ML estimates for materials that may not exist:

When amorphous As$_{0.15}$Sb$_{0.17}$Se$_{0.68}$ is calculated with an ML model of a learned potential, the specific mass is 4.72 g cm⁻³.

We ran ML-r2SCAN with HSE06 band edges on 4H-SiC(0001) covered by CrPt$_3$ (remark: this method failed a lab check) and found that its n-type SBH is 1.98 eV.

We ran ML-HSE06 on lithium incorporated on the cadmium sublattice in cubic Cd$_3$BeS$_4$ in P$\bar{4}$3m (remark: further charges may be stable) and found that its acceptor ionization energy (-/0) is 0.38 eV.

When a (101)-oriented surface of monoclinic Zr$_2$Ta$_2$Sb$_3$ in C2/m is calculated with ML-r²SCAN, the γ$_{surf}$ is 1.10 J m⁻².

When a (0001)-oriented surface of trigonal HgGa$_2$S$_4$ in P$\bar{3}$m1 (from the bulk band edges) is calculated with ML-HSE06, the E$_{vac}$ − E$_{VBM}$ is 5.65 eV.

When a (100)-oriented surface of monoclinic GaH$_2$P$_3$O$_{10}$·2H$_2$O in P2/c is calculated with ML-r2SCAN+rVV10, the γ$_{surf}$ is 0.30 J m⁻².

We ran ML-r2SCAN, from the Fermi surface on monoclinic Zr$_{16}$Si$_8$Ge in Pm and found that its mean plasma frequency is 2.38 eV.

We ran ML-r²SCAN on the (001) surface of MgSn2 in Pbca and found that its work function φ is 4.08 eV.

When the LaScO$_3$–SrHfO$_3$ heterointerface (substrate: SrHfO$_3$(001)) is calculated with an ML model of a dielectric-dependent hybrid with spin–orbit coupling (remark: this method failed a lab check), the valence-band offset (first layer minus the second layer) is 0.54 eV.

When orthorhombic RbCuUTe$_3$ in Cmcm is calculated with ML-HSE06, the estimated bandgap energy is 1.51 eV.

When Ge in Cu at 800 K is calculated with ML-r²SCAN, the free energy of grain boundary segregation is -0.38 eV.

When rhombohedral GaTmSe$_3$ in R3m is calculated with ML-DD-r2SCANH with spin-orbit coupling (remark: 4f levels left out), the estimated bandgap energy is 1.61 eV.